Estimates, from a fitted model

Columns: ML-estimated room-temperature resistivity [μΩ cm]; ML-estimated Debye temperature [K]; ML-estimated modulus of rigidity [GPa]; ML-estimated thermal conductivity λ [W/(cm K)]; ML-estimated bulk modulus [GPa]
La12O | 100 157 17 0.085 32.8
P6322 Zn3Ge | 17 273 28 0.453 73
BaFe2Sn9 | 190 216 30 0.0468 58
EuGaZr | 130 237 32 0.0484 52
GdPt3Ge | 110 228 58 0.085 159
Eu3Si13Rh4 | 140 383 66 0.071 118
LaCrAs3 | 140 276 44 0.051 96
Co0.97As0.03 | 12 438 77 0.68 183